Estimates, from a fitted model

Columns: ML-estimated forbidden gap [eV]; ML-estimated low-frequency dielectric constant; ML-estimated shear modulus [GPa]; ML-estimated temperature of fusion [K]
RbLaGeS₄ is 3.44 11.1 13 1292
CsLaSe₂ is 3.20 11.0 19 1608
CsAsSe₆ is 1.74 10.6 7.4 664
NdBiTeSO is 0.42 58 27 1366
AgPb₄F₀.₁Cl₀.₉O₄ is 2.70 18.4 14 991
NiGa1.8In0.2S4 is 1.53 10.1 25 1321
Ba₈Sr₃Te₃Se₆S₂ is 3.05 11.5 23 1867
ordered LaCl₀.₅I₀.₅O is 5.10 13.1 27 1662